Machine-learning estimates, not calculations

{"compound": "4H-CSi", "system": "defect pair of vanadium at the Si position and a K interstitial defect", "method": "ML-predicted DFT-HSE06", "remark": "shallow levels aren't counted", "charge-state transition level (0/1+) referenced to the VBM [eV]": 1.46}
{"compound": "monoclinic ZrO2", "space_group": "P21/c", "system": "interstitial C next to interstitial Ni", "method": "surrogate HSE06", "remark": "shallow levels aren't counted", "thermodynamic +1/0 level above the valence band [eV]": 3.03}
{"compound": "baddeleyite-type HfO2", "system": "Li on the Hf sublattice with substitutional Se on the O site as its nearest neighbour", "method": "surrogate HSE06", "association energy for Li_Hf(-3) + Se_O(0) → Li_Hf–Se_O(-3) [eV]": 1.13}
{"compound": "zinc-blende GaAs", "system": "nearest-neighbor pair of a Zn_Ga substitution and titanium substituting for gallium", "method": "estimated HSE06", "remark": "shallow levels aren't counted", "0/-1 level, VBM-referenced [eV]": 0.97}
{"compound": "c-Si", "system": "Co_i defect immediately neighbouring one Co atom in an interstitial position", "method": "ML-HSE06", "binding energy associated with Co_i(0) + Co_i(+1) → Co_i–Co_i(+1) [eV]": 0.2}
{"compound": "zircon-type HfSiO4", "system": "first-neighbour pair formed by a single Zn atom replacing Si and substitutional Sc on the Hf site", "method": "surrogate HSE06", "complex binding energy with E_F at mid-gap [eV]": -0.7}
{"compound": "rutile (TiO2)", "system": "nearest-neighbour configuration of Ca substituting for Ti and the Si_Ti substitutional defect", "method": "surrogate HSE06", "binding energy (positive if they attract) (Fermi level at mid-gap) [eV]": 0.19}
{"compound": "wurtzite GaN", "system": "Cl on N's site next to interstitial Ga", "method": "ML-HSE06", "fixed-charge binding energy for Cl_N(0) + Ga_i(+1) → Cl_N–Ga_i(+1) [eV]": 0.62}